Machine-learning estimates, not calculations

[estimated r2SCAN+rVV10] TiAl(110) (P4/mmm) deposited on W(110) (Im-3m): work of separation = 4.47 J/m²
[estimated r2SCAN+rVV10] Cmcm HfGe2(010) on Fd-3m Ge(100) (remark: this method failed a lab check: work of separation): work of separation = 1.79 J/m²
[estimated r2SCAN+rVV10] ZrRh3(100) (Pm-3m) deposited on La2Sn2O7(100) (Fd-3m) (remark: this method failed a lab check: work of separation): work of separation = 2.22 J/m²
[estimated r2SCAN+rVV10] ScSi(111) (Cmcm) deposited on RbSmO2(10-14) (R-3m) (remark: this method failed a lab check: work of separation): work of separation = 0.92 J/m²
[estimated r2SCAN+rVV10] Li(111) (Im-3m) deposited on TiAl3(101) (I4/mmm): work of separation = 2.1 J/m²
[estimated r2SCAN+rVV10] Ta2C(0001) (P-3m1) deposited on BaTiO3(100) (P4mm) (remark: this method failed a lab check: work of separation): work of separation = 2.98 J/m²
[estimated r2SCAN+rVV10] ZrSiSe(001) (P4/nmm) deposited on Ni2Ge(100) (Pnma): work of separation = 1.26 J/m²
[estimated r2SCAN+rVV10] P42/mnm V8N(110) on Fm-3m TiN(100): work of separation = 4.05 J/m²
[estimated r2SCAN+rVV10] I41/amd Sn(101) on Ama2 Sr2GeSe4(100) (remark: this method failed a lab check: work of separation): work of separation = 0.49 J/m²
[estimated r2SCAN+rVV10] Cu2SnTe3(010) (Imm2) deposited on AgInSe2(110) (I-42d) (remark: this method failed a lab check: work of separation): work of separation = 0.81 J/m²
[estimated r2SCAN+rVV10] Ir(111) (Fm-3m) deposited on GeTe(110) (Fm-3m) (remark: this method failed a lab check: work of separation): work of separation = 2.5 J/m²
[estimated r2SCAN+rVV10] Pm-3m HoTl(100) on I41md NbAs(103): work of separation = 2.82 J/m²